A fitted model's guesses for real and hypothetical materials (not first-principles results).

When ZrTi4BeAsN2 (space group Cmcm) is calculated with ML-r2SCAN, the G is 122 GPa.
When Ga3IrY3 (space group Cmcm) is calculated with ML-r2SCAN, the G is 43.7 GPa.
We ran ML-r2SCAN+rVV10 on Ga6HgNa2S9Te2 (space group Pc) and found that its G is 17.7 GPa.
We ran ML-r2SCAN on Cl3DyO12 (space group P6_3/m) and found that its G is 17.6 GPa.
When AgGa4InTe8 (space group C2) is calculated with ML-r2SCAN+rVV10, the G is 18.5 GPa.
We ran ML-r2SCAN on Hf2Mg6Y (space group P6/mmm) and found that its G is 38.6 GPa.
We ran ML-r2SCAN on Ca4Sb3Sn (space group P3m1) and found that its G is 18.2 GPa.
We ran ML-r2SCAN+rVV10 on BaInSi (space group Pnma) and found that its G is 23.8 GPa.